Estimated by a model fitted to DFT

compound, method, remark, work per unit area to separate the interface into two free surfaces [J m⁻²]
Fm-3m Ir(100) on R-3c NdAlO3(01-12), surrogate r2SCAN+rVV10, this method failed a lab check: work of separation, 1.77
Nb₃Au (100) grown on Hf₂N₂S (011̄1), surrogate r2SCAN+rVV10, this method failed a lab check: work of separation, 2.05
YbHg (110) grown on TiO₂ (101) [I4₁/amd], surrogate r2SCAN+rVV10, this method failed a lab check: work of separation, 1.86
P-421m BaTe3(001) on Fm-3m NaCl(100), surrogate r2SCAN+rVV10, -, 0.17
HfN (100) grown on BiScO₃ (010), surrogate r2SCAN+rVV10, this method failed a lab check: work of separation, 2.99
RhSi (110) grown on HfSiO₄ (100), surrogate r2SCAN+rVV10, this method failed a lab check: work of separation, 0.81
Ru₇B₃ (0001) grown on RbLuSe₂ (0001), surrogate r2SCAN+rVV10, this method failed a lab check: work of separation, 0.62
Im-3m Li(110) on Ibam Ba2ZnAs2(110), surrogate r2SCAN+rVV10, this method failed a lab check: work of separation, 0.8
P42/mnm TiO2(110) on P63/mmc MnTe(10-10), surrogate r2SCAN+rVV10, -, 0.73
La₂Pd₂O₅ (100) grown on Bi₂O₂Se (112), surrogate r2SCAN+rVV10, -, 1.38
AgInS₂ (110) grown on cubic GeTe (100), surrogate r2SCAN+rVV10, -, 0.61
Cu (111) grown on ZnSiAs₂ (110), surrogate r2SCAN+rVV10, this method failed a lab check: work of separation, 1.85
R-3m Bi4Se3(0001) on Im-3m Nb(110), surrogate r2SCAN+rVV10, -, 2.92
TaIr₃ (110) grown on CuAlSe₂ (110), surrogate r2SCAN+rVV10, this method failed a lab check: work of separation, 2.67
Sb₂Te (0001) grown on TiIr₃ (110), surrogate r2SCAN+rVV10, -, 3.12
PtCoO₂ (0001) grown on Cs₂GeF₆ (111), surrogate r2SCAN+rVV10, this method failed a lab check: work of separation, 0.41